Estimates, from a fitted model

Actually the ML-estimated a-axis length of Co5HgSe [P4/mmm] is 5.303 Å.
The ML-estimated a-axis lattice constant of Sr2Si6O11 (R-3c) has a value of 9.41 ångströms.
Typical ML-estimated a lattice parameter of CeCa2Si2 [P4/mmm]: 5.743 Å